Task: estimate the ML-r²SCAN with HSE06 band edges result for P on Al's site in AgPAl2S4 in P1 (remark: further charges may be stable).
Answer: (0/-) CTL below the CBM 0.8 eV

Task: estimate the ML-DFT-HSE06 result for a Hf self-interstitial (Hf_i) in monoclinic ordered Hf0.5Ti0.5O2 in #9 (remark: further charges may be stable).
Answer: (0/-) CTL below the CBM 0.5 eV

Q: What does ML-DD-RSH-CAM give for a Co monovacancy (VCo) in monoclinic Ga6Co10Sn4Se15S5 in #5 (remark: further charges may be stable)?
A: The (0/-) CTL below the CBM is 1.1 eV.

Q: What does ML-r²SCAN+rVV10 with HSE06 band edges give for a N substitutional on Se (NSe) in monoclinic ordered GeSe0.5S0.5 in #11 (remark: further charges may be stable)?
A: The (0/-) CTL below the CBM is 1.4 eV.